SrCo₂(AsO₄)₂ in P1̄ | ML-r²SCAN+U | splitting between the lowest CB and the next like-spin CB 0.4 eV